Compound	Theory	Free energy of solute segregation to grain boundaries [eV]
Hg-doped Cu at 400 K	ML-r²SCAN	-0.55
Ga-doped Pd at 850 K	ML-r²SCAN	-0.25
Ba in Cu at 450 K	ML-r²SCAN	-2.33
Au-doped Ti at 550 K	ML-r²SCAN	-0.34
Hg-doped Pt at 800 K	ML-r²SCAN	-0.31
Be solute in hcp Co at 900 K	ML-r²SCAN	-0.28
C-doped Ir at 550 K	ML-r²SCAN	-1.22
Hg-doped Ru at 450 K	ML-r²SCAN	-0.92